Neural-network predictions

Task: estimate the ML-r2SCAN+rVV10 result for Fm-3m NaBr(100) on R-3m KErS2(0001) (remark: this method failed a lab check).
Answer: work per unit area to separate the interface into two free surfaces 0.2 J/m²